Machine-learning estimates, not calculations

[ML-HSE06] diamond cubic Si (Fd-3m), Ge on Si's site next to Pt on Si's site (remark: shallow levels aren't counted): E(0/-) - E_VBM = 0.93 eV
[ML-estimated HSE06] theta-Al2O3 (C2/m), F on O's site next to interstitial Li (remark: shallow levels aren't counted): E(2+/0) - E_VBM = 5.08 eV